Learned estimates of DFT results for possibly hypothetical materials (not simulated directly).

| crystal | symmetry | functional | shear modulus [GPa] |
|---|---|---|---|
| orthorhombic Ba4AsBr5 | Immm, #71 | ML-r²SCAN | 10.3 |